an ML model of a dielectric-dependent hybrid+SOC gives the PbTiO3/BiAlxSc1−xO3 (x = 0.25) interface on a (001) SrTiO3 substrate (remark: this method failed a lab check) a valence-band offset (PbTiO3 minus BiAl0.25Sc0.75O3) of 0.17 eV.
an ML model of a dielectric-dependent hybrid+SOC predicts that the LaScxY1−xO3 (x = 0.75)/PbHfxTi1−xO3 (x = 0.5) interface on a (001) KTaO3 substrate (remark: this method failed a lab check) has a valence-band offset (LaSc0.75Y0.25O3 minus PbHf0.5Ti0.5O3) of -0.95 eV.
an ML model of a dielectric-dependent hybrid+SOC gives the PbTiO3/LaScO3 interface on a (001) Ca0.5Pb0.5SnO3 substrate (remark: this method failed a lab check) a valence-band offset (PbTiO3 minus LaScO3) of 1.09 eV.
an ML model of a dielectric-dependent hybrid+SOC gives the β-Al0.25In0.5Ga1.25O3/β-(AlxGa1−x)2O3 (x = 0.75) interface on a (001) β-AlIn0.5Ga0.5O3 substrate (remark: this method failed a lab check) a valence-band offset (β-Al0.25In0.5Ga1.25O3 minus β-Al1.5Ga0.5O3) of 0.42 eV.
an ML model of a dielectric-dependent hybrid+SOC predicts that the β-Al0.25In0.25Ga1.5O3/β-(InxGa1−x)2O3 (x = 0.125) interface on a (010) β-AlGaO3 substrate (remark: this method failed a lab check) has a valence-band offset (β-Al0.25In0.25Ga1.5O3 minus β-In0.25Ga1.75O3) of 0.05 eV.
an ML model of a dielectric-dependent hybrid+SOC gives Ba0.5Sr0.5Zr0.5Hf0.5O3/KNbO3 on SrHfO3(001) (remark: this method failed a lab check) a valence-band offset (Ba0.5Sr0.5Zr0.5Hf0.5O3 minus KNbO3) of -0.69 eV.
an ML model of a dielectric-dependent hybrid+SOC gives the β-Al0.25In0.25Ga1.5O3/β-(AlxGa1−x)2O3 (x = 0.25) interface on a (010) β-AlGaO3 substrate (remark: this method failed a lab check) a valence-band offset (β-Al0.25In0.25Ga1.5O3 minus β-Al0.5Ga1.5O3) of 0.00 eV.
an ML model of a dielectric-dependent hybrid+SOC gives the β-AlGaO3/β-(AlxGa1−x)2O3 (x = 0.75) interface on a (010) β-In0.25Ga1.75O3 substrate (remark: this method failed a lab check) a valence-band offset (β-AlGaO3 minus β-Al1.5Ga0.5O3) of 0.14 eV.
an ML model of a dielectric-dependent hybrid+SOC gives KSb0.25Nb0.75O3/NaNbO3 on AgTaO3(001) (remark: this method failed a lab check) a valence-band offset (KSb0.25Nb0.75O3 minus NaNbO3) of -0.16 eV.
an ML model of a dielectric-dependent hybrid+SOC predicts that the NaNbO3/KTaxNb1−xO3 (x = 0.75) interface on a (001) PrScO3 substrate (remark: this method failed a lab check) has a valence-band offset (NaNbO3 minus KTa0.75Nb0.25O3) of 0.16 eV.
an ML model of a dielectric-dependent hybrid+SOC predicts that the SrSnO3/BaxPb1−xTiO3 (x = 0.5) interface on a (001) PrScO3 substrate (remark: this method failed a lab check) has a valence-band offset (SrSnO3 minus Ba0.5Pb0.5TiO3) of -1.48 eV.
an ML model of a dielectric-dependent hybrid+SOC predicts that β-Al0.75Ga1.25O3/β-Al0.75In0.25GaO3 on β-Al0.5In0.25Ga1.25O3(010) (remark: this method failed a lab check) has a valence-band offset (β-Al0.75Ga1.25O3 minus β-Al0.75In0.25GaO3) of 0.01 eV.
an ML model of a dielectric-dependent hybrid+SOC predicts that PbSn0.75Ti0.25O3/CaHfO3 on LSAT(001) (remark: this method failed a lab check) has a valence-band offset (PbSn0.75Ti0.25O3 minus CaHfO3) of 0.99 eV.
an ML model of a dielectric-dependent hybrid+SOC gives the BaxPb1−xHfO3 (x = 0.5)/AgTaO3 interface on a (001) LaScO3 substrate (remark: this method failed a lab check) a valence-band offset (Ba0.5Pb0.5HfO3 minus AgTaO3) of -0.03 eV.
an ML model of a dielectric-dependent hybrid+SOC gives the β-Al0.25In0.5Ga1.25O3/β-(InxGa1−x)2O3 (x = 0.125) interface on a (001) β-Ga2O3 substrate (remark: this method failed a lab check) a valence-band offset (β-Al0.25In0.5Ga1.25O3 minus β-In0.25Ga1.75O3) of 0.17 eV.
an ML model of a dielectric-dependent hybrid+SOC predicts that the CaSnxGe1−xO3 (x = 0.5)/BaZrxSn1−xO3 (x = 0.75) interface on a (001) SrTiO3 substrate (remark: this method failed a lab check) has a valence-band offset (CaSn0.5Ge0.5O3 minus BaZr0.75Sn0.25O3) of -0.17 eV.
an ML model of a dielectric-dependent hybrid+SOC gives the β-Al1.25In0.25Ga0.5O3/β-AlxIn1−xGaO3 (x = 0.75) interface on a (010) β-Ga2O3 substrate (remark: this method failed a lab check) a valence-band offset (β-Al1.25In0.25Ga0.5O3 minus β-Al0.75In0.25GaO3) of -0.16 eV.
an ML model of a dielectric-dependent hybrid+SOC gives the PbHfxTi1−xO3 (x = 0.25)/PbTiO3 interface on a (001) Ba0.5Sr0.5TiO3 substrate (remark: this method failed a lab check) a valence-band offset (PbHf0.25Ti0.75O3 minus PbTiO3) of -0.12 eV.
an ML model of a dielectric-dependent hybrid+SOC predicts that the SrxPb1−xSnO3 (x = 0.5)/BaxPb1−xSnO3 (x = 0.5) interface on a (001) PbSnO3 substrate (remark: this method failed a lab check) has a valence-band offset (Sr0.5Pb0.5SnO3 minus Ba0.5Pb0.5SnO3) of 0.44 eV.
an ML model of a dielectric-dependent hybrid+SOC predicts that the SrHfO3/Ba0.5Sr0.5Zr0.75Sn0.25O3 interface on a (001) Sr0.5Pb0.5Sn0.5Ti0.5O3 substrate (remark: this method failed a lab check) has a valence-band offset (SrHfO3 minus Ba0.5Sr0.5Zr0.75Sn0.25O3) of 0.11 eV.
an ML model of a dielectric-dependent hybrid+SOC gives the β-In2O3/β-Al0.25In0.5Ga1.25O3 interface on a (001) β-Al0.5Ga1.5O3 substrate (remark: this method failed a lab check) a valence-band offset (β-In2O3 minus β-Al0.25In0.5Ga1.25O3) of 0.21 eV.
an ML model of a dielectric-dependent hybrid+SOC predicts that the SrHfxSn1−xO3 (x = 0.5)/BaTiO3 interface on a (001) GdScO3 substrate (remark: this method failed a lab check) has a valence-band offset (SrHf0.5Sn0.5O3 minus BaTiO3) of -0.98 eV.
an ML model of a dielectric-dependent hybrid+SOC gives the β-(AlxGa1−x)2O3 (x = 0.25)/β-(AlxIn1−x)2O3 (x = 0.75) interface on a (−201) β-Al0.75Ga1.25O3 substrate (remark: this method failed a lab check) a valence-band offset (β-Al0.5Ga1.5O3 minus β-Al1.5In0.5O3) of -0.05 eV.
an ML model of a dielectric-dependent hybrid+SOC gives the β-Ga2O3/β-(AlxGa1−x)2O3 (x = 0.75) interface on a (010) β-In0.25Ga1.75O3 substrate (remark: this method failed a lab check) a valence-band offset (β-Ga2O3 minus β-Al1.5Ga0.5O3) of 0.15 eV.
an ML model of a dielectric-dependent hybrid+SOC predicts that LaInO3/SrZr0.75Hf0.25O3 on LaInO3(001) (remark: this method failed a lab check) has a valence-band offset (LaInO3 minus SrZr0.75Hf0.25O3) of 0.64 eV.
an ML model of a dielectric-dependent hybrid+SOC predicts that the BaxPb1−xZrO3 (x = 0.5)/LaAlxSc1−xO3 (x = 0.25) interface on a (001) SrZr0.25Ti0.75O3 substrate (remark: this method failed a lab check) has a valence-band offset (Ba0.5Pb0.5ZrO3 minus LaAl0.25Sc0.75O3) of 0.63 eV.
an ML model of a dielectric-dependent hybrid+SOC predicts that the Y0.5Bi0.5Sc0.5In0.5O3/SrHfxSn1−xO3 (x = 0.25) interface on a (001) AgTaO3 substrate (remark: this method failed a lab check) has a valence-band offset (Y0.5Bi0.5Sc0.5In0.5O3 minus SrHf0.25Sn0.75O3) of 1.67 eV.
an ML model of a dielectric-dependent hybrid+SOC gives the PbTiO3/BaxPb1−xTiO3 (x = 0.5) interface on a (001) SrTiO3 substrate (remark: this method failed a lab check) a valence-band offset (PbTiO3 minus Ba0.5Pb0.5TiO3) of 0.13 eV.
an ML model of a dielectric-dependent hybrid+SOC predicts that the YLuO3/KTaO3 interface on a (001) SrHfO3 substrate (remark: this method failed a lab check) has a valence-band offset (YLuO3 minus KTaO3) of 0.18 eV.
an ML model of a dielectric-dependent hybrid+SOC gives the PbSnO3/BaZrO3 interface on a (001) SrHfO3 substrate (remark: this method failed a lab check) a valence-band offset (PbSnO3 minus BaZrO3) of 0.82 eV.
an ML model of a dielectric-dependent hybrid+SOC gives KTaO3/SrGeO3 on PbTiO3(001) (remark: this method failed a lab check) a valence-band offset (KTaO3 minus SrGeO3) of -0.42 eV.
an ML model of a dielectric-dependent hybrid+SOC gives the β-Al0.75In0.5Ga0.75O3/β-(AlxGa1−x)2O3 (x = 0.75) interface on a (−201) β-Al0.75Ga1.25O3 substrate (remark: this method failed a lab check) a valence-band offset (β-Al0.75In0.5Ga0.75O3 minus β-Al1.5Ga0.5O3) of 0.78 eV.